Surrogate-model predictions

2H-MoS2 (P63/mmc), F at a site normally held by S and a single Al atom replacing Mo side by side / ML-estimated HSE06 / binding energy (positive if they attract) (Fermi level at mid-gap) 1.71 eV
β-Si3N4, first-neighbour pair formed by Ta on the Si sublattice and the Ga-on-Si substitution / surrogate HSE06 / Fermi-level-dependent binding energy at the conduction band's bottom -0.94 eV